# Surrogate-model predictions for real and hypothetical materials

ML-r²SCAN and r²SCAN+rVV10 gives Bi2SnTe4 [Cmcm] an ε(0) of 151.
ML-r²SCAN+U and HSE06 predicts that Mn₆V₂SnP₄O₂₁ [P1̄] has an ε(0) of 11.6.
ML-r²SCAN and HSE06 gives Na₃In(PO₄)₂ [C2/m] an ε(0) of 9.4.
ML-r²SCANh predicts that In6Sb4W6S6O45 [Cmc21] has an ε(0) of 15.0.